Estimates, from a fitted model

# ML-estimated band gap [electron volts]; ML-estimated coefficient of thermal expansion [10⁻⁶/K]
La9.2Dy0.8Se14O = 1.94 13.6
Na<sub>0.94</sub>K<sub>0.06</sub>F = 10.80 33.4
YMgH<sub>3</sub>SO<sub>7</sub> = 7.12 13.5
Pt<sub>0.1005</sub>Ir<sub>0.5695</sub>S<sub>2</sub> = 1.24 9.4
Rb4CoI6 = 2.90 34.1
Tm0.3Yb0.7S = 0.72 13.7
Y₂CuB₃Te₅Se₄ = 0.94 12.4
Ca<sub>2</sub>Sb<sub>2</sub>Se<sub>3</sub>O<sub>2</sub> = 1.43 18.0
Rb<sub>2</sub>AgSbCl<sub>6</sub> = 2.70 25.6
CoAs2H16O10 [I41/acd] = 3.80 25.1
NaIn<sub>2</sub>TlO<sub>4</sub> = 2.83 14.7
AgSbSeO = 1.19 19.7
BO<sub>8</sub>Pr<sub>0.04</sub>Sb<sub>2</sub>Sm<sub>0.96</sub> = 3.47 6.9
monoclinic ScFe<sub>2</sub>MoO<sub>6</sub> [C2/c, #15] = 0.92 9.3
DyIrTaO6 [Pbcn] = 0.96 5.7
Cs<sub>0.75</sub>Na<sub>0.25</sub>DyZnTe<sub>3</sub> = 1.68 22.1
Ca<sub>3.4</sub>Sm<sub>0.6</sub>Bi<sub>3</sub> = 0.25 16.3
AgBi(TaSe3)2 = 0.51 12.5
Mg<sub>2</sub>Ge<sub>0.1</sub>Sn<sub>0.9</sub> = 0.36 16.3
CsPMgS<sub>4</sub> = 3.69 21.6
O<sub>4</sub>H<sub>19</sub>Cs<sub>19</sub>Cd<sub>7</sub>N<sub>4</sub>Se<sub>19</sub> = 2.35 25.0
RbAs<sub>0.96</sub>P<sub>0.04</sub>F<sub>6</sub> = 7.48 34.5
Cs<sub>2</sub>Pb<sub>0.7</sub>Pd<sub>0.3</sub>Br<sub>6</sub> = 1.62 40.3
RbGdTe<sub>3.9</sub>P<sub>0.1</sub> = 0.90 22.7